Estimates for ideal, clean interfaces

Crystal	Theory	Remark	W$_{sep}$ [J m-2]
Pm-3m MgPd(111) on P63/mmc SrCuAs(11-20)	ML-r2SCAN+rVV10	this method failed a lab check: work of separation	2.14
ScSi(111)/RbDyO$_2$(10$\bar{1}$4)	ML-r2SCAN+rVV10	this method failed a lab check: work of separation	1.02
WSe$_2$(0001)/CaCd$_2$P$_2$(0001)	ML-r2SCAN+rVV10	-	0.46
PdSi(101)/Fe(100)	ML-r2SCAN+rVV10	-	3.43
I4/mcm TiSb2(101) on Cmm2 V2MoO8(010)	ML-r2SCAN+rVV10	this method failed a lab check: work of separation	1.84
Ni$_2$B(110)/PdCoO$_2$(01$\bar{1}$5)	ML-r2SCAN+rVV10	-	3.53
Fe(110)/Pt$_2$Ge(10$\bar{1}$1)	ML-r2SCAN+rVV10	-	3.63
Cmcm Pd3S(001) on Pbcn Mo2C(010)	ML-r2SCAN+rVV10	-	3.52
NbC(100)/Bi$_{12}$SiO$_{20}$(100)	ML-r2SCAN+rVV10	this method failed a lab check: work of separation	1.39
Pnma SrRuO3(100) on I4/mmm TiAl3(001)	ML-r2SCAN+rVV10	-	2.95
CuAl$_2$(211)/LiZn(100)	ML-r2SCAN+rVV10	-	2.02
hexagonal Co(10$\bar{1}$1)/PbS(100)	ML-r2SCAN+rVV10	this method failed a lab check: work of separation	1.84
P63/mmc PtSn(10-11) on F-43m CuI(100)	ML-r2SCAN+rVV10	this method failed a lab check: work of separation	1.07
Pm-3m SrHg(100) on Pnma MgB4(101)	ML-r2SCAN+rVV10	this method failed a lab check: work of separation	1.89
Pmc21 AlGaN2(100) [wurtzite (11-20)] on Pnma NdGaO3(100)	ML-r2SCAN+rVV10	-	2.4
ZrCoBi(110)/ZnRh$_2$O$_4$(110)	ML-r2SCAN+rVV10	-	3.47
CuZn(110)–HfC(001) interface	ML-r2SCAN+rVV10	this method has passed no lab check, and failed one on pairs that react	2.23
Cmcm YGe(010) on P63/mmc Co(0001)	ML-r2SCAN+rVV10	-	3.22
Pnma MoGe2(100) on P63/mmc Zr2InN(0001)	ML-r2SCAN+rVV10	-	4.05
C2/m Ni3Sn4(20-1) on Fm-3m Cu(110)	ML-r2SCAN+rVV10	-	2.48
ThN(100)/Ta$_3$B$_2$(100)	ML-r2SCAN+rVV10	-	2.37
Bi(0001)/AgScSe$_2$(10$\bar{1}$2)	ML-r2SCAN+rVV10	this method failed a lab check: work of separation	0.44
perovskite CaSnO$_3$(010)/Pb$_2$O$_3$(10$\bar{1}$)	ML-r2SCAN+rVV10	-	1.32
ZnPtF$_6$(01$\bar{1}$2)/RhF$_3$(01$\bar{1}$2)	ML-r2SCAN+rVV10	-	1.76
Tm(10$\bar{1}$1)/RuAs$_2$(001)	ML-r2SCAN+rVV10	this method failed a lab check: work of separation	3.82
HfB$_2$(11$\bar{2}$0)/CuAu$_3$(100)	ML-r2SCAN+rVV10	-	3.62
Li(111)/Cu(100)	ML-r2SCAN+rVV10	-	2.03
Cmcm NaAlF4(010) on R-3m Bi2Se3(0001)	ML-r2SCAN+rVV10	-	0.21
tetragonal HfO$_2$(100)/BaMg$_2$P$_2$(10$\bar{1}$1)	ML-r2SCAN+rVV10	-	0.96
AlTi$_4$N$_3$(0001)/Li$_2$PdO$_2$(001)	ML-r2SCAN+rVV10	this method failed a lab check: work of separation	4.32
YSb(100)/cubic CuI(100)	ML-r2SCAN+rVV10	this method failed a lab check: work of separation	0.88
Mo(110)–Ca-terminated CaSnO$_3$(010) interface	ML-r2SCAN+rVV10	this method failed a lab check: a work of adhesion's change between two substrates	1.46